Machine-learning estimates, not calculations

ML-estimated HSE06 gives the Cd–Si complex (Cd_W–Si_W) in 2H-tungsten disulphide a binding energy (positive if they attract) (Cd_W(-2) + Si_W(-1) → Cd_W–Si_W(-3)) of -0.29 eV.
ML-predicted r²SCAN predicts that Al interstitial migration in tetragonal STO (q=+3) has a migration barrier of 1.04 eV.